ML estimates for real and hypothetical materials.

## interface between Tl(0001) and SrF₂(110)
ML-r2SCAN+rVV10 results
remark: this method failed a lab check
work of separation: 0.34 J m-2

## interface between V(110) and VB(101)
ML-r2SCAN+rVV10 results
remark: this method failed a lab check
work of separation: 5.43 J m-2

## interface between Ag(111) and Mo₂N(101)
ML-r2SCAN+rVV10 results
remark: this method failed a lab check
work of separation: 2.13 J m-2

## interface between V(110) and TiSi(210)
ML-r2SCAN+rVV10 results
remark: this method failed a lab check
work of separation: 4.14 J m-2

## interface between Pb(001) and Sr₂TiO₄(001)
ML-r2SCAN+rVV10 results
remark: this method failed a lab check
work of separation: 0.50 J m-2

## interface between NiAl(110) and YF₃(010)
ML-r2SCAN+rVV10 results
remark: this method failed a lab check
work of separation: 0.35 J m-2

## interface between Pt(001) and KBr(001)
ML-r2SCAN+rVV10 results
remark: this method failed a lab check
work of separation: 0.63 J m-2

## Ca(111) on LaGaO3(010) (orthorhombic perovskite structure)
ML-r2SCAN+rVV10 results
remark: this method failed a lab check
work of separation: 3.06 J m-2

## TiN(001) on HfO2(100) (polar orthorhombic hafnia structure)
ML-r2SCAN+rVV10 results
remark: this method failed a lab check
work of separation: 1.60 J m-2

## interface between Hf(0001) and B-ended Ta₂B(001)
ML-r2SCAN+rVV10 results
remark: this method failed a lab check
work of separation: 4.83 J m-2

## interface between Re(0001) and Zr-ended ZrB₂(0001)
ML-r2SCAN+rVV10 results
remark: this method failed a lab check
work of separation: 4.98 J m-2

## Rh(111) on OsB2(110) (ruthenium diboride structure)
ML-r2SCAN+rVV10 results
remark: this method failed a lab check
work of separation: 4.60 J m-2